Formula & Symmetry & System & Method & Remark & Result \\
\hline
monolayer PtS$_{2}$ supported on HfTe$_{2}$ & - & - & ML-r2SCAN+rVV10 with HSE06 band edges & this method failed a lab check & electron barrier 0.68 eV \\
tetragonal CuAu(101) covered by tetragonal Cr$_{5}$B$_{3}$(112) & - & - & ML-r2SCAN+rVV10 & this method failed a lab check & work of separation 3.56 J/m² \\
AgGaSi$_{2}$P$_{4}$ & I$\bar{4}$ & - & ML-DD-r2SCANH with spin-orbit coupling & - & predicted band gap 1.68 eV \\
Li$_{8}$Hf$_{3}$TiN$_{8}$ & P6$_{3}$mc & - & ML-r²SCAN & - & predicted band gap 2.22 eV \\
CsNiP$_{3}$O$_{9}$ & P2$_{1}$2$_{1}$2$_{1}$ & - & ML-r²SCAN & - & mean electron effective mass 33 m_e \\
KAcGe & Pnma & Ac-site vacancy & ML-HSE & further charges may be stable & transition level above valence band (0/-1) 0.18 eV \\
Ga$_{2}$GeC(1 0 1) slab & P2 & - & ML-RPBE & - & adsorption energy of COOH by RPBE -0.62 eV \\
Hf$_{2}$WNi$_{2}$Pd$_{2}$P$_{4}$ & Pm & - & ML-r²SCAN & - & plasma frequency 1.69 eV \\
Y$_{2}$MnBBi & C2/m & - & ML-r²SCAN & - & bulk modulus 66 GPa \\
LiScO$_{3}$(0001) slab & R$\bar{3}$ & - & ML-r2SCAN+U+rVV10 & - & ionization energy 5.68 eV \\
Cd24ReTc2Sb9Te36 & Cc & - & ML-r2SCAN+rVV10 & - & shear modulus 13.0 GPa \\
a-SiYON (30.5 at.% Si, 8.1 at.% Y, 38.1 at.% O and 23.3 at.% N) & - & - & ML-r²SCAN & a learned potential made the glass & predicted gap with tail states 3.55 eV \\